Properties predicted by machine learning for known or invented materials

Task: estimate the ML-r2SCAN+rVV10 result for OsSbS in Pbca, #61.
Answer: predicted band gap 1.22 eV

Task: estimate the ML-hybrid DFT (HSE06) result for an Ir(Y) center in Y2SiTe4 in R-3m, #166 (remark: further charges may be stable).
Answer: (+1/0) level relative to the valence band maximum 0.29 eV

Q: What does ML-r2SCAN+rVV10 give for the (010) CdS surface in Pmmn, #59?
A: The surface energy γ is 0.41 J m⁻².

Q: What does ML-DFT (r2SCAN) give for Sr4CaAgGe8Pt6 in Cm, #8?
A: The bulk modulus is 89 GPa.

Task: estimate the ML-r2SCAN with HSE06's shift result for amorphous Si-Hf-O-N (cation ratio Si:Hf = 53:47, N/(N+O) = 0.06) (remark: a learned potential made the glass; this method failed a lab check).
Answer: predicted E_g (Tauc) 5.31 eV

Task: estimate the ML-DFT (r2SCAN) result for Ca4Ag2Rh in I4/mmm.
Answer: predicted band gap 0.00 eV

Task: estimate the ML-r2SCAN with HSE06 band edges result for Ca on Dy's site in DyPS4 in I41/acd (in the growth that favours it most) (remark: further charges may be stable).
Answer: defect formation energy at mid-gap -0.02 eV

Q: What does ML-DFT (r2SCAN) give for MnPt3Zn in C2/c, #15?
A: The bulk modulus is 195 GPa.

Task: estimate the ML-r2SCAN+rVV10 with HSE06 band edges result for Ga2O3(01−12) (corundum structure) covered by Co(0001).
Answer: electron Schottky barrier 1.41 eV

Task: estimate the ML-r2SCAN+rVV10 with HSE06 band edges result for Fm-3m TiN(100) on P63mc CdSe(0001)A (remark: this method failed a lab check).
Answer: electron Schottky barrier -0.24 eV

Task: estimate the ML-r2SCAN+rVV10 result for YF3(111) (β-YF3 structure) covered by Ce(001) (remark: this method failed a lab check).
Answer: work of separation W_sep 0.96 J m⁻²

Task: estimate the ML-DFT (r2SCAN) result for La2Zr2O5Te2 in I4/mmm, #139.
Answer: static dielectric constant κ 18.5

Q: What does ML-DD-RSH-CAM give for Cr on Cd's site in CdSe in F-43m (remark: further charges may be stable)?
A: The (+1/0) level relative to the valence band maximum is 0.67 eV.

Q: What does ML-DFT (r2SCAN) give for NiTeZn3 in C2/c, #15?
A: The predicted band gap is 0.00 eV.

Task: estimate the ML-r2SCAN+rVV10 result for amorphous Si-Zr-O-N (cation ratio Si:Zr = 61:39, N/(N+O) = 0.18) (remark: a learned potential made the glass).
Answer: density 3.63 g/cm^3

Q: What does ML-DFT (r2SCAN) give for NdRh2Ge2 in I4/mmm, #139?
A: The bulk modulus is 137 GPa.

Q: What does ML-r2SCAN with HSE06's shift give for amorphous Si48Mg38Al14 oxide (remark: a learned potential made the glass; this method failed a lab check)?
A: The predicted E_g (Tauc) is 5.95 eV.

Q: What does ML-DFT (r2SCAN) give for Ag2CdSiSe4 in Pmn21, #31?
A: The α_V/3 at 300 K is 7.4 ×10⁻⁶ K⁻¹.

Q: What does ML-DFT (r2SCAN) give for Co–Fe–B glass (41 at.% Co, 35 at.% Fe and 24 at.% B) (remark: a learned potential made the glass)?
A: The density is 7.79 g/cm^3.

Task: estimate the ML-r2SCAN+D3 result for amorphous Ge56S44 (remark: a learned potential made the glass).
Answer: formation energy -0.11 eV atom⁻¹

Task: estimate the ML-r2SCAN+rVV10 with HSE06 band edges result for ZnO(10−10) (wurtzite structure) covered by AgMg(110).
Answer: electron Schottky barrier -0.09 eV

Q: What does ML-HSE06 with spin–orbit coupling give for the interface of InP with In0.9375Ga0.0625As0.875P0.125 on InP(001) (remark: this method failed a lab check)?
A: The conduction band offset (In0.9375Ga0.0625As0.875P0.125 relative to InP) is -0.42 eV.

Task: estimate the ML-DFT (r2SCAN) result for the V impurity in Al at T = 450 K.
Answer: segregation free energy at grain boundaries (ΔF_seg) -0.23 eV

Task: estimate the ML-r2SCAN+rVV10 result for YScO3(100) (Pnma)/Ta2C(0001) (P-3m1) (remark: this method failed a lab check).
Answer: work of separation W_sep 2.55 J m⁻²